These calculated values have been blurred a little, so none is exact.

In approximate PBE0, the E$_b$ ($\mathrm{Ge_{Y}}^{-1}$ + $\mathrm{Ge_{Y}}^{+1}$ ⇌ ($\mathrm{Ge_{Y}}$-$\mathrm{Ge_{Y}}$)$^{0}$, positive means attraction) associated with a defect pair of Y-site Ge and Y-site Ge in bixbyite yttria is about 1.02 eV.
The approximate r²SCAN value of the change in the band discontinuities ΔE$_v$ and ΔE$_c$ (In$_{0.5}$Al$_{0.5}$As minus InP) for N in place of As or P at the interface of In0.5Al0.5As on InP(001) (0.72×10¹⁴ per cm²) is about 0.00 eV.
Density functional theory with approximate r²SCAN puts the transition level ε(0/+1) measured from the VBM for Zr-site Ba in monoclinic zirconium dioxide (P2$_1$/c) (remark: the host may rearrange around Ba_Zr(+1); a lower state of Ba_Zr(+1) may be missing; the host may rearrange around Ba_Zr(0)) at 0.27 eV.
For a defect pair of a H interstitial defect and O-site N in α-quartz germania, we find the approximate r²SCAN transition level ε(+1/+2) measured from the VBM to be -0.65 eV.
